Estimated by a model fitted to DFT

According to surrogate r2SCAN, Co interstitial in charge state +2 in HfO2 (polar orthorhombic) has a long-range migration barrier of 2.76 eV.
According to estimated HSE06, a vacancy on the O sublattice as a nearest neighbour of a single F interstitial in monoclinic ZrO2 has a binding energy for v_O(+2) + F_i(-1) → v_O–F_i(+1) of 1.62 eV.